Predictions of a model fitted to DFT (not calculations):

[ML-r²SCAN] Ag2PbPt3S8 (space group Pccn): elastic constant C13 = 58 GPa
[ML-HSE06] Eu5AuAs3 (space group P63/mcm): net magnetic moment μ = 2.340 μ_B/atom
[ML-r2SCAN+rVV10 shifted to the HSE06 gap] Ga₃YSe₆ (space group P2₁/m): direct absorption onset at α = 10 μm⁻¹ = 2.70 eV
[ML-r2SCAN+rVV10] CdCuZnGeTe₄ (space group I4̄): widest phononic band gap = 12 cm^-1